Neural-network predictions for real and hypothetical materials (not simulated directly):

Crystal; Space group; Method; Reflectivity (450 nm) [%]
ZnIn4Ga; I422, #97; ML-r2SCAN meta-GGA; 89.9
La6Sc12Ge2PS12; C2/m, #12; ML-r2SCAN+rVV10; 30.4